Estimates, from a fitted model

Columns: ML-estimated compression modulus [gigapascals]; ML-estimated thermal conductivity [W/(m K)]; ML-estimated linear thermal expansion coefficient [10⁻⁶/K]; ML-estimated Debye temperature θ_D [kelvin]
Y₂Pt₂O₇ | 220 6.7 6.9 446
EuMg₁.₂₂Tl₀.₇₈ | 31 10.7 21.3 179
Ni₂W₃C₀.₇N₀.₃ | 360 14.5 7.5 409
BaFe₂O₉ | 35 2.36 18.4 247
TiP₂S₇ | 12 2.02 18.4 215
FeGeSe | 64 6.1 13.6 295
Eu₂CrNbO₆ [No. 194] | 160 3.29 8.2 463
CdS₃ | 35 1.61 12.8 231
ScN₄ [No. 127] | 71 10.8 18.8 468
RbGa₀.₉₅Mn₀.₀₅Si₂O₆ | 67 2.90 9.2 455
Fe₃P₀.₂S₀.₈ | 140 2.31 11.1 334
CoSn₄ | 79 22.2 15.8 259
HfNiRhPt | 220 23.0 9.5 332
TeSb | 38 1.05 17.2 172
K₄Mg₆Si₃C₄O₂₀ | 73 2.38 14.1 542
CsBaPO₄ | 47 1.35 21.4 266